Surrogate-model predictions

formula	functional	remark	work of separation (WoS) [J/m^2]
P63/mmc Co(0001) on Fd-3m C(110)	ML-predicted r2SCAN+rVV10	this method failed a lab check: work of separation	4.41